# Surrogate-model predictions

With ML-r²SCAN+rVV10, we obtain for vanadium aluminum carbide (0001) (P6₃/mmc) deposited on zinc silicon nitride (100) (Pna2₁) a shortest nearest-neighbour distance across the interface of 2.01 Å.

Calculations on YAg(100) (Pm3̄m) deposited on lithium peroxide (101̄2) (P6₃/mmc) with ML-r²SCAN+rVV10 yield a shortest nearest-neighbour distance across the interface of 2.07 Å.